1. Co9AlGe2 (P-4m2, tetragonal): ML-r2SCAN volume scaling exponent of the magnetic moment 0.8
2. Na4Ag2BiAs (Amm2): ML-r²SCAN shifted to the HSE06 gap direct absorption coefficient at 589 nm 33 per μm
3. Ba6Po3Se2S (C2/m, monoclinic): ML-r²SCAN+rVV10 maximum phonon wavenumber 189 1/cm
4. Ge2MnGa (I4/mmm): ML-r2SCAN specific isochoric heat capacity c_v at T = 298 K 0.35 kJ/(kg K)
5. PbFCl-type neodymium oxide chloride: ML-r2SCAN maximum polar-mode LO frequency ω_LO 559 1/cm
6. Ba4Ti3Mn3Ga2O18 (R3, rhombohedral): ML-r²SCAN+U splitting between the top valence band and the next same-spin band 0.24 eV
7. SrMgOS (Cmc21): ML-r2SCAN wavenumber ν̃ of the most intense IR line 393 1/cm
8. Ca2Y2ScZn4Co (Pnma, orthorhombic): ML-r2SCAN interband imaginary permittivity ε″ at 5 eV 5.0